# Learned estimates of DFT results (not simulated directly)

We ran ML-HSE06 on N on the S site in boron thiophosphate (BPS₄) in I222, orthorhombic (remark: further charges may be stable) and found that its charge-state transition level (0/-) referenced to the VBM is 1.0 eV.